# A fitted model's guesses (not simulated directly)

crystal & space group & case & functional & result \\
\hline
Rh & I4̄3m & dilute limit of Sb doping & ML-r2SCAN meta-GGA & solution energy relative to the elemental solute -0.6 eV \\
SbGa₅ & P1̄ & - & ML-HSE06 hybrid DFT & estimated Eg 0.0 eV \\